Estimated by a model fitted to DFT

surrogate r2SCAN+rVV10 predicts that the orthorhombic CaNb₂O₆ (100)/monoclinic SrBiO₃ (011) interface has an ideal work of separation of 1.37 J m-2.
surrogate r2SCAN+rVV10 gives Pb (001) on a Nb-terminated Nb₂AlC (0001) substrate (remark: this method has passed no lab check, and failed one on pairs that react) an ideal work of separation of 2.57 J m-2.
surrogate r2SCAN+rVV10 predicts that Pmmn Cu3Sn(100) on Fd-3m LaRh2(111) has an ideal work of separation of 2.59 J m-2.
surrogate r2SCAN+rVV10 predicts that the orthorhombic VB (010)/hexagonal KSnAs (101̄0) interface (remark: this method failed a lab check: work of separation) has an ideal work of separation of 2.58 J m-2.
surrogate r2SCAN+rVV10 gives P63/mmc Zn(0001) on P213 FeSi(110) (remark: this method failed a lab check: work of separation) an ideal work of separation of 2.27 J m-2.
surrogate r2SCAN+rVV10 predicts that the hexagonal ThIr₅ (101̄0)/tetragonal Zr₃Te (110) interface has an ideal work of separation of 5.7 J m-2.
surrogate r2SCAN+rVV10 gives the cubic V₃Sn (100)/cubic LaPb₃ (111) interface an ideal work of separation of 1.93 J m-2.
surrogate r2SCAN+rVV10 predicts that the tetragonal CoPt (100)/monoclinic LaTaO₄ (100) interface (remark: this method failed a lab check: work of separation) has an ideal work of separation of 1.02 J m-2.